Rough figures, taken from calculations and perturbed at random.

Approximate HSE Eb (neutral pair from neutral constituents, positive means attraction) for the Sr_Hf-Cuᵢ complex in monoclinic HfO₂ (remark: the host may rearrange around Sr_Hf(0)): about 6.18 eV.
Within approximate r²SCAN with hybrid band edges, the CBO (Al₀.₈Zr₀.₂O₁.₆ relative to 4H-SiC) for Al₀.₈Zr₀.₂O₁.₆/4H-SiC (remark: a learned potential made the glass; this method failed a lab check: barrier for electrons) comes to about 1.11 eV.
The entry for R-3m As (0001) grown on I4/mmm TaNi₂ (110) records the approximate r²SCAN+rVV10 ideal work of separation as about 1.44 J m-2.
At the approximate HSE06 with spin–orbit coupling level, the VBO (Al₀.₈₁₂₅Ga₀.₁₈₇₅As relative to In₀.₃₁₂₅Al₀.₆₈₇₅P) for Al0.8125Ga0.1875As/In0.3125Al0.6875P on Al0.8125Ga0.1875As(001) is 0.25 eV.
Result for Ia-3 Dy₂O₃ (110) deposited on Ia-3 Gd₂O₃ (110) (remark: 4f levels left out), approximate r²SCAN+rVV10 with HSE06 band edges level, CBO (Dy₂O₃ relative to Gd₂O₃): about -0.38 eV.
Next is a bilayer with SnS₂ on top of HfNI (remark: this method failed a lab check: barrier for holes), where approximate r²SCAN+rVV10 with HSE06 band edges puts the VBO (HfNI relative to SnS₂) at 1.89 eV.
With the approximate HSE functional, the double acceptor level (-1/-2) above Ev for interstitial C next to interstitial O in 4H-SiC (P63mc) works out to about 2.91 eV.
The approximate r²SCAN+rVV10 with HSE06 band edges value of the CBO (PbTe relative to Li₂CN₂) for Fm-3m PbTe(100) on I4/mmm Li2CN2(101) is -3.47 eV.
The approximate HSE06 with spin–orbit coupling data give the VBO (GaAs₀.₀₆₂₅Sb₀.₉₃₇₅ relative to Al₀.₁₈₇₅Ga₀.₈₁₂₅Sb) for the GaAs₀.₀₆₂₅Sb₀.₉₃₇₅/Al₀.₁₈₇₅Ga₀.₈₁₂₅Sb interface (substrate: GaSb(001)) as about -0.2 eV.
The predicted electron Schottky barrier for a HfSi/H-terminated diamond (001) Schottky contact (remark: this method failed its lab check), using approximate r²SCAN with HSE06 band edges, is about 4.60 eV.
The approximate HSE06 (Ansatz, on a learned potential's structure, coarse mesh) result for the average segregation energy per defect of a (10-15) ruthenium grain boundary decorated with C interstitials in voids 1 and 3 and a substitutional O atom on the compressed lattice site is -1.5 eV.
Note on Fdd2 Sr₃P₄ (110) deposited on I-42m Ag₂ZnSnS₄ (110): CBO (Sr₃P₄ relative to Ag₂ZnSnS₄) with approximate r²SCAN+rVV10 with HSE06 band edges is about 1.4 eV.
